Properties predicted by machine learning for known or invented materials (not first-principles results):

At the ML-HSE06+SOC level, the interface of In<sub>0.1875</sub>Ga<sub>0.8125</sub>As<sub>0.9375</sub>P<sub>0.0625</sub> with In<sub>0.5625</sub>Al<sub>0.4375</sub>As<sub>0.6875</sub>Sb<sub>0.3125</sub> on a (001) InP substrate (remark: this method failed a lab check) shows a hole barrier from the first layer into the second of -0.13 eV.